Estimates, from a fitted model

Table. ML-estimated Poisson's ratio.
CdHfNi2As2 | 0.32
Nd0.8Y0.2 (#166) | 0.28
NbGa | 0.28
Ti0.96Ca0.04N0.96 | 0.22
La2SbBr3Cl6 | 0.31
Be3B2Si3O12 | 0.24
EuCu2Si0.35Ge1.65 | 0.27
HfVSn | 0.27
LaTi4N3 | 0.24
Ti2CSe | 0.20
Cr2Au3 | 0.35
KGaH12N4 | 0.26
TiV2 (#227) | 0.38
Dy0.95Sr0.05 | 0.26
KH3O2 | 0.28
PTm | 0.21
YCu3Te4 | 0.34
NbInCo2Sb2 | 0.27
SmTi2S | 0.28
Ti6MnSiC4 | 0.21
Ge0.66Sn0.34 | 0.24
Ba8Ce3IrPt3O22 | 0.33
GaH3 | 0.21
Fe5Sn4 | 0.28
Sm5SiB2 | 0.25
Sr3Na2Ge4O12 | 0.28
BaBe2InP5O17 | 0.23
Ru2AlB2 (#65) | 0.26
Ta11Zr | 0.34
Y3GeRh2 | 0.35
LaPPt2C | 0.33
Ti2Mn8C9N | 0.25